Crystal  Symmetry  Functional  Bulk modulus [GPa]
La5CrMoO12  I-4  ML-r2SCAN  131